Au2 Ca9 Ga9 Mo2 [Immm]
functional: ML-r2SCAN meta-GGA
absorptive part of the interband relative permittivity at 0.5 eV: 43.2